Estimates from a network trained on simulations.

PdGaGe (Cmce) by ML-r²SCAN → E$_{coh}$ per atom 3.90 eV atom⁻¹